Machine-learning estimates, not calculations

We ran surrogate HSE06 on rhenium replacing a silicon atom beside chlorine at a carbon site in 4H-SiC [P63mc] and found that its binding energy for E_F pinned at mid-gap is 1.41 eV.
When a nearest-neighbor pair of a H_i interstitial and an yttrium atom occupying an aluminum site in α-Al2O3 is calculated with surrogate HSE06 (remark: shallow levels aren't counted), the thermodynamic +1/-1 level above the valence band is 5.42 eV.
When the B_Hf-Li_Hf complex in monoclinic HfO2 is calculated with ML-estimated HSE06, the neutral-state association energy is 1.5 eV.
When Li at a Ga site beside Ag at a Ga site in wurtzite GaN [P63mc] is calculated with ML-estimated HSE06 (remark: shallow levels aren't counted), the (-3/-4) level measured from the valence band maximum is 2.92 eV.
We ran surrogate HSE06 on palladium in place of one silicon atom paired with an extra, interstitial sodium atom in silicon (remark: shallow levels aren't counted) and found that its ε(+1/0) − E_V is 0.52 eV.